Output of a DFT surrogate for possibly hypothetical materials (not calculations).

We ran ML-r²SCAN+rVV10 on Ge2Se3S (space group Pm, #6) and found that its hole mass is 0.8 m_e.

When Sr5Al2As6 (space group Pbam, #55) is calculated with ML-r²SCAN+rVV10, the predicted band gap is 0.5 eV.

When 1L-TiS3 on a MoSi2(110) electrode is calculated with ML-r²SCAN+rVV10, the unrelaxed work of separation is 1.7 J/m².

We ran ML-HSE06 + SOC on the junction between GaAs and In0.0625Al0.9375As0.4375P0.5625, coherently strained to (001)-oriented InP (remark: this method failed a lab check) and found that its hole barrier from the first layer into the second is 0.7 eV.

We ran ML-r²SCAN on a (110)-oriented LiSc4FeO8 surface (space group Cmmm, #65) and found that its surface energy is 1.1 J/m².

When NaTlCeF6 (space group P-31c, #163) is calculated with ML-r²SCAN, the hole mass is 2.3 m_e.

We ran ML-r²SCAN on CuInSiSe4 (space group I-4, #82) and found that its mean lattice thermal conductivity with one isotope of each element at 300 K by the Boltzmann equation in r2SCAN is 5 W/(m K).

When LiNiRhF6 (space group P42nm, #102) (at 300 K) is calculated with ML-r²SCAN+U, the isotopically pure lattice thermal conductivity is 6 W/(m K).

When Zn2AgBaO4 (space group I-42m, #121) is calculated with ML-HSE, the energy of formation is -1.3 eV per atom.

We ran ML-r²SCAN+rVV10 with HSE06 band edges on CaF2(111) with a Mo(110) overlayer and found that its electron barrier is 3.2 eV.

When Ta9NbO25 (space group I-4, #82) is calculated with ML-r²SCAN, the bulk modulus is 185 GPa.

When Sn-terminated Zr2SnC(0001) with a Ru(0001) overlayer is calculated with ML-r²SCAN+rVV10 (remark: this method failed a lab check), the work of separation is 3.7 J/m².

When glassy indium-arsenic-tellurium (19 at.% In, 4 at.% As and 77 at.% Te) is calculated with ML-r²SCAN+rVV10 (remark: a learned potential made the glass), the Young's modulus is 22 GPa.

When NaSiZn2 (space group P41) is calculated with ML-r²SCAN, the energy of formation is 0.0 eV per atom.

We ran ML-r²SCAN on Mn3AgO6 (space group P-3, #147) and found that its bulk modulus is 111 GPa.

When amorphous Ge69Ba31 oxynitride with 20% N is calculated with ML-r²SCAN (remark: a learned potential made the glass), the static dielectric constant is 11.

When Ba2GdO4 (space group Pbam, #55) is calculated with ML-r²SCAN, the plasma frequency is 1.2 eV.

When As substituting for Te (As(Te)) in BiSbTe3 (space group R3m, #160) is calculated with ML-r²SCAN+rVV10 with HSE06 band edges (remark: further charges may be stable), the transition level above valence band (0/-1) is 0.0 eV.

When 1L-PdS2 on a WSi2(110) electrode is calculated with ML-r²SCAN+rVV10, the unrelaxed work of separation is 1.9 J/m².

We ran ML-r²SCAN on ZrSiGeN4 (space group Cc, #9) and found that its energy of formation is -1.0 eV per atom.

We ran ML-r²SCAN on CaThN2 (space group Cm, #8) (remark: without LO-TO splitting) and found that its top optical phonon is 502 cm⁻¹.

When Cu8Ga7VO16 (space group C2/m, #12) (at 300 K) is calculated with ML-r²SCAN, the isotopically pure lattice thermal conductivity is 19 W/(m K).

We ran ML-r²SCAN+rVV10 on 1L-GeSe on a Cr(110) electrode and found that its unrelaxed work of separation is 4.4 J/m².

When GaNbSi22O48 (space group C2, #5) is calculated with ML-r²SCAN+rVV10, the hole mass is 14 m_e.